A fitted model's guesses for possibly hypothetical materials:

formula & functional & remark & volumetric mass density [g cm⁻³] \\
\hline
a-Se-Ge-Sb (38 at.% Ge and 18 at.% Sb, balance Se) & ML-r²SCAN+rVV10 & a learned potential made the glass & 5.04 \\